Machine-learning estimates, not calculations

monoclinic TaS3(10-2) on trigonal Se(10-10) was studied in ML-predicted r2SCAN+rVV10 (remark: this method failed a lab check: work of separation), where its work of separation equals 0.16 J/m².
MAX-phase Ti2AlN(0001) on rhombohedral KLaO2(10-14) was studied in ML-predicted r2SCAN+rVV10 (remark: this method failed a lab check: work of separation), where its work of separation equals 0.89 J/m².
KCl(110) covered by Mg(0001) was studied in ML-predicted r2SCAN+rVV10 (remark: this method failed a lab check: a work of adhesion's change between two substrates), where its work of separation equals 0.29 J/m².
I4/mcm Co2B(101) on R-3m Y2C(0001) was studied in ML-predicted r2SCAN+rVV10, where its work of separation equals 3.73 J/m².